Surrogate-model predictions

{"formula": "Na(110) on top of TiO2-terminated BaTiO3(001)", "xc": "ML-predicted r²SCAN+rVV10", "remark": "this method failed a lab check: a work of adhesion's change between two substrates", "interface separation energy [J m-2]": 1.54}
{"formula": "cubic LaH2(110) covered by tetragonal NbAs(103)", "xc": "ML-predicted r²SCAN+rVV10", "work of separation per unit area [J m-2]": 1.55}